monolayer ZrS2 on Ta(100) was studied in ML-r²SCAN+rVV10 with HSE06 band edges (remark: this method failed a lab check), where its Φ_Bn equals 0.7 eV.
Within ML-r2SCAN, IrNi7Co4 (P-1) is found to have a bulk modulus B_0 of 223 GPa.
CoCu2AgF8 (C2/m) was studied in ML-HSE06, where its estimated band gap equals 1.0 eV.
ordered AcSc0.5Al0.5N2 (Fmm2) was studied in ML-GW (G0W0 from r²SCAN), where its estimated band gap equals 2.2 eV.